Surrogate-model predictions

ML-predicted HSE06 predicts that a single Mg atom replacing Zn immediately neighbouring the Si-on-Te substitution in zinc-blende ZnTe (remark: shallow levels aren't counted) has a E_C − ε(0/-2) of 1.5 eV.
ML-predicted HSE06 predicts that the Al_Si substitutional defect with a single Zn atom replacing Si as its nearest neighbour in sinoite (Si2N2O) has a binding energy for all-neutral constituents of 0.66 eV.
surrogate HSE06 predicts that Mo at a site normally held by Ga in the first coordination shell of substitutional Mg on the Ga site in β-Ga2O3 has an energy lowering upon pairing, Mg_Ga(-1) + Mo_Ga(+2) → Mg_Ga–Mo_Ga(+1) of 0.87 eV.
surrogate r2SCAN predicts that Al-site Zr with an adjacent Al vacancy in charge state -2 in AlAs (zinc-blende) has a migration barrier of 1.98 eV.
ML-HSE06 predicts that the nearest-neighbour configuration of substitutional O on the Zn site and F on the O sublattice in wurtzite ZnO has a charge-conserving binding energy for F_O(+1) + O_Zn(0) → F_O–O_Zn(+1) of 1.19 eV.
estimated r2SCAN gives interstitial Mn in the 0 charge state in GeO2 (P42/mnm) (rutile) an activation energy for migration of 0.47 eV.
ML-estimated r2SCAN gives Y(i), q = +3 in silicon a kinetic barrier to long-range diffusion of 1.47 eV.
estimated HSE06 predicts that one Sn atom in place of a host Al atom and the Ca-on-Al substitution side by side in wurtzite AlN has an energy gain upon Ca_Al(+1) + Sn_Al(+1) → Ca_Al–Sn_Al(+2) of -0.2 eV.
ML-HSE06 gives the 1NN complex of a single K interstitial with the Ca_Ge substitutional defect in SiGe, ordered as zinc blende (the real alloy is random) (remark: shallow levels aren't counted) a 0/-1 thermodynamic level (from VBM) of 0.3 eV.
surrogate HSE06 gives the Fe_Al-In_Al complex in alpha-Al2O3 (R-3c) a binding energy when E_F lies at the conduction band's bottom of -0.37 eV.
ML-HSE06 predicts that the nearest-neighbour pair of substitutional Ta on the W site and the Na-on-W substitution in bulk 2H-WS2 (remark: shallow levels aren't counted) has a transition level above valence band (0/-1) of 0.06 eV.
surrogate HSE06 predicts that O on Hf's site next to Y on Hf's site in monoclinic HfO2 has a Fermi-level-dependent binding energy at the host's own trapped hole's level of 0.8 eV.
ML-estimated HSE06 gives As on Zr's site next to Y on Zr's site in monoclinic ZrO2 a complex binding energy for total charge -4 of -0.35 eV.
ML-predicted HSE06 predicts that the Zn_W-V_W complex in bulk 2H-WSe2 has an equilibrium binding energy at the conduction band's bottom of -0.4 eV.
ML-predicted HSE06 predicts that Re substituting for Si paired with substitutional Si on the N site at nearest-neighbour distance in beta-Si3N4 (P63/m) (remark: shallow levels aren't counted) has a location of ε(-2/-3) above the valence band edge of 5.56 eV.
surrogate HSE06 gives Cl at a site normally held by O next to F occupying one O site in rock-salt MgO a pair binding energy at total charge +2 of -0.3 eV.
surrogate HSE06 predicts that F on N's site next to interstitial vanadium (V, which isn't a vacancy) in wurtzite GaN (P63mc) (remark: shallow levels aren't counted) has a (+3/+2) level relative to the valence band maximum of 1.66 eV.
ML-predicted HSE06 gives a complex of carbon substituting for oxygen and a potassium atom at an interstitial site in tetragonal rutile SnO2 a fixed-charge binding energy (q = +3) of -0.46 eV.
surrogate HSE06 predicts that a complex of a fluorine atom occupying a sulfur site and scandium substituting for molybdenum in bulk 2H-MoS2 has a binding energy with pair and constituents neutral of 1.99 eV.
ML-HSE06 predicts that Au on the C sublattice adjacent to a vacant C site in 4H-SiC has a binding energy (positive if they attract) (between neutral defects) of 3.19 eV.
surrogate r2SCAN gives the S interstitial [0] in CaF2 (fluorite-type) a migration enthalpy of 0.64 eV.
estimated r2SCAN predicts that Ru_Si with a neighbouring V_Si in TiSi2 (C54) has a diffusion barrier of 1.6 eV.
ML-estimated HSE06 gives the +3 state of interstitial Ta atoms in BeO (wurtzite) an energy barrier for diffusion (excluding formation) of 1.95 eV.
surrogate r2SCAN predicts that P in interstitial configuration, q = +3 in HfSiO4 (zircon-type) has a migration energy of 1.84 eV.